{"compound": "triclinic LaMg2GaO5", "space_group": "#1", "method": "ML-DFT-HSE06", "predicted bandgap [eV]": 4.8}